{"formula": "hexagonal MoSe₂(0001) with a cubic Na₂Se(110) overlayer, coincidence cell 2", "xc": "ML-r²SCAN+rVV10", "remark": "this method failed a lab check", "work of interfacial separation [J m-2]": 0.3}
{"formula": "monoclinic SnNb₂O₆(100) with a rhombohedral TeO₃(01-12) overlayer", "xc": "ML-r²SCAN+rVV10", "remark": "this method failed a lab check", "work of interfacial separation [J m-2]": 1.6}
{"formula": "F-43m GaN(111)A on P-43m Cu3NbSe4(110)", "xc": "ML-r²SCAN+rVV10", "remark": "this method failed a lab check", "work of interfacial separation [J m-2]": 1.5}
{"formula": "C2/m Ga2O3(100) on P-3m1 SrMg2As2(10-11)", "xc": "ML-r²SCAN+rVV10", "remark": "this method failed a lab check", "work of interfacial separation [J m-2]": 0.8}
{"formula": "cubic TiRe(111) with a hexagonal YCu₅(0001) overlayer", "xc": "ML-r²SCAN+rVV10", "remark": "this method failed a lab check", "work of interfacial separation [J m-2]": 4.0}
{"formula": "cubic Na₃OCl(100) with a cubic LaB₆(111) overlayer", "xc": "ML-r²SCAN+rVV10", "remark": "this method failed a lab check", "work of interfacial separation [J m-2]": 1.2}
{"formula": "Fm-3m SrF2(110) on Fm-3m Tl2TeCl6(110), fit 2", "xc": "ML-r²SCAN+rVV10", "remark": "this method failed a lab check", "work of interfacial separation [J m-2]": 0.3}
{"formula": "monoclinic AlGa₃N₄(010) [wurtzite (11-20)] with an orthorhombic NiGe(101) overlayer", "xc": "ML-r²SCAN+rVV10", "remark": "this method failed a lab check", "work of interfacial separation [J m-2]": 1.9}